Estimates for ideal, clean interfaces

Q: What does estimated r2SCAN+rVV10 give for ZrSiSe (001) on top of MgTi2O5 (110) (remark: this method failed a lab check: work of separation)?
A: The ideal work of separation is 0.39 J m-2.

Task: estimate the estimated r2SCAN+rVV10 result for Si3Ge (110) [diamond structure (100)] on top of SrTiO3 (100).
Answer: ideal work of separation 1.83 J m-2

Task: estimate the estimated r2SCAN+rVV10 result for a Ce (001) coating on TiSi2 (001) (C49 structure) (remark: this method has passed no lab check, and failed one on pairs that react).
Answer: ideal work of separation 2.68 J m-2

Q: What does estimated r2SCAN+rVV10 give for Li(110) on Ta2O5(111) (B-type pentoxide structure) (remark: this method failed a lab check: a work of adhesion's change between two substrates)?
A: The ideal work of separation is 1.87 J m-2.

Task: estimate the estimated r2SCAN+rVV10 result for CuInS2 (110) on top of InS (100).
Answer: ideal work of separation 0.62 J m-2

Task: estimate the estimated r2SCAN+rVV10 result for V8N (110) on top of TiN (100).
Answer: ideal work of separation 4.05 J m-2

Q: What does estimated r2SCAN+rVV10 give for Ta3B2 (110) on top of BaAg2 (112)?
A: The ideal work of separation is 2.27 J m-2.

Q: What does estimated r2SCAN+rVV10 give for NaHF2 (01-12) on top of BAs (110)?
A: The ideal work of separation is 0.73 J m-2.